Surrogate-model predictions for known or invented materials.

SrSnₓTi₁₋ₓO₃ (x = 0.5)–SrₓPb₁₋ₓSnO₃ (x = 0.5) heterointerface on a (001) GdScO₃ substrate | an ML model of a dielectric-dependent hybrid + SOC (remark: this method failed a lab check) | conduction-band offset (second layer minus the first layer): -1.04 eV
lanthanum scandate–NaTaₓSb₁₋ₓO₃ (x = 0.5) heterointerface on a (001) PrScO₃ substrate | an ML model of a dielectric-dependent hybrid + SOC (remark: this method failed a lab check) | conduction-band offset (second layer minus the first layer): -1.87 eV
β-AlInₓGa₁₋ₓO₃ (x = 0.5)–β-Al₁.₅In₀.₂₅Ga₀.₂₅O₃ heterointerface on a (001) β-Ga₂O₃ substrate | an ML model of a dielectric-dependent hybrid + SOC (remark: this method failed a lab check) | conduction-band offset (second layer minus the first layer): 0.75 eV
β-AlGaO3/β-Al0.5In0.5GaO3 on β-Al0.5In0.5GaO3(010) | an ML model of a dielectric-dependent hybrid + SOC (remark: this method failed a lab check) | conduction-band offset (second layer minus the first layer): -1.00 eV
BaₓPb₁₋ₓZrO₃ (x = 0.5)–lead hafnate heterointerface on a (001) Ba₀.₅Pb₀.₅Hf₀.₇₅Ge₀.₂₅O₃ substrate | an ML model of a dielectric-dependent hybrid + SOC (remark: this method failed a lab check) | conduction-band offset (second layer minus the first layer): -0.59 eV
sodium tantalate–sodium niobate heterointerface on a (001) Ca₀.₅Pb₀.₅Zr₀.₅Sn₀.₅O₃ substrate | an ML model of a dielectric-dependent hybrid + SOC (remark: this method failed a lab check) | conduction-band offset (second layer minus the first layer): -0.74 eV
yttrium indium oxide–lead zirconate heterointerface on a (001) SrZrO₃ substrate | an ML model of a dielectric-dependent hybrid + SOC (remark: this method failed a lab check) | conduction-band offset (second layer minus the first layer): -0.56 eV
β-Al0.75In0.25GaO3/β-Al0.5In0.25Ga1.25O3 on β-Al0.75Ga1.25O3(010) | an ML model of a dielectric-dependent hybrid + SOC (remark: this method failed a lab check) | conduction-band offset (second layer minus the first layer): -0.30 eV
Sr0.5Pb0.5TiO3/Sr0.5Pb0.5ZrO3 on LSAT(001) | an ML model of a dielectric-dependent hybrid + SOC (remark: this method failed a lab check) | conduction-band offset (second layer minus the first layer): 1.37 eV
lead hafnate–KₓNa₁₋ₓSbO₃ (x = 0.5) heterointerface on a (001) PrScO₃ substrate | an ML model of a dielectric-dependent hybrid + SOC (remark: this method failed a lab check) | conduction-band offset (second layer minus the first layer): -2.62 eV
Ca₀.₅Pb₀.₅Zr₀.₇₅Hf₀.₂₅O₃–sodium antimonate heterointerface on a (001) Ba₀.₅Pb₀.₅TiO₃ substrate | an ML model of a dielectric-dependent hybrid + SOC (remark: this method failed a lab check) | conduction-band offset (second layer minus the first layer): -3.05 eV
silver antimonate–LaAlₓY₁₋ₓO₃ (x = 0.75) heterointerface on a (001) SrTiO₃ substrate | an ML model of a dielectric-dependent hybrid + SOC (remark: this method failed a lab check) | conduction-band offset (second layer minus the first layer): 3.95 eV
β-Al1.5Ga0.5O3/β-AlGaO3 on β-Ga2O3(001) | an ML model of a dielectric-dependent hybrid + SOC (remark: this method failed a lab check) | conduction-band offset (second layer minus the first layer): -0.37 eV
NaTaₓSb₁₋ₓO₃ (x = 0.25)–barium zirconate heterointerface on a (001) NaTa₀.₂₅Nb₀.₇₅O₃ substrate | an ML model of a dielectric-dependent hybrid + SOC (remark: this method failed a lab check) | conduction-band offset (second layer minus the first layer): 1.30 eV
β-Sc2O3/β-Al0.75Ga1.25O3 on β-Al0.25Ga1.75O3(010) | an ML model of a dielectric-dependent hybrid + SOC (remark: this method failed a lab check) | conduction-band offset (second layer minus the first layer): -0.54 eV
NaₓAg₁₋ₓTaO₃ (x = 0.5)–NaNbₓSb₁₋ₓO₃ (x = 0.75) heterointerface on a (001) SrTiO₃ substrate | an ML model of a dielectric-dependent hybrid + SOC (remark: this method failed a lab check) | conduction-band offset (second layer minus the first layer): -0.48 eV
β-Al0.25In0.5Ga1.25O3/β-Al1.25In0.5Ga0.25O3 on β-In0.25Ga1.75O3(010) | an ML model of a dielectric-dependent hybrid + SOC (remark: this method failed a lab check) | conduction-band offset (second layer minus the first layer): 0.69 eV
Ca₀.₅Pb₀.₅Zr₀.₇₅Ti₀.₂₅O₃–BiInₓLu₁₋ₓO₃ (x = 0.25) heterointerface on a (001) Ba₀.₅Sr₀.₅Hf₀.₂₅Sn₀.₇₅O₃ substrate | an ML model of a dielectric-dependent hybrid + SOC (remark: this method failed a lab check) | conduction-band offset (second layer minus the first layer): 0.29 eV
KTaₓNb₁₋ₓO₃ (x = 0.5)–LaAlₓY₁₋ₓO₃ (x = 0.5) heterointerface on a (001) NaTaO₃ substrate | an ML model of a dielectric-dependent hybrid + SOC (remark: this method failed a lab check) | conduction-band offset (second layer minus the first layer): 3.50 eV
K₀.₅Ag₀.₅Ta₀.₇₅Nb₀.₂₅O₃–BaHfₓSn₁₋ₓO₃ (x = 0.75) heterointerface on a (001) SrTiO₃ substrate | an ML model of a dielectric-dependent hybrid + SOC (remark: this method failed a lab check) | conduction-band offset (second layer minus the first layer): 2.55 eV
BaₓPb₁₋ₓTiO₃ (x = 0.5)–silver niobate heterointerface on a (001) PrScO₃ substrate | an ML model of a dielectric-dependent hybrid + SOC (remark: this method failed a lab check) | conduction-band offset (second layer minus the first layer): -0.36 eV
lanthanum scandate–KₓAg₁₋ₓTaO₃ (x = 0.5) heterointerface on a (001) SrTiO₃ substrate | an ML model of a dielectric-dependent hybrid + SOC (remark: this method failed a lab check) | conduction-band offset (second layer minus the first layer): -2.55 eV
sodium antimonate–sodium tantalate heterointerface on a (001) LSAT substrate | an ML model of a dielectric-dependent hybrid + SOC (remark: this method failed a lab check) | conduction-band offset (second layer minus the first layer): 1.35 eV
KₓNa₁₋ₓTaO₃ (x = 0.5)–lead metastannate heterointerface on a (001) BiScO₃ substrate | an ML model of a dielectric-dependent hybrid + SOC (remark: this method failed a lab check) | conduction-band offset (second layer minus the first layer): -0.14 eV